Task: estimate the ML-r2SCAN+U result for the (103) surface of C14H20MnN2O14 in P-1, #2.
Answer: ionization potential 5.2 eV